Machine-learning estimates, not calculations

We ran ML-predicted r2SCAN+rVV10 on I41md NbAs(103) on Fm-3m ZrN(100) and found that its work of separation per unit area is 1.8 J m⁻².
When Pt(001) on Sr-ended SrVO3(001) (cubic perovskite structure) is calculated with ML-predicted r2SCAN+rVV10 (remark: this method has passed no lab check, and failed one on pairs that react), the interface separation energy is 1.6 J m⁻².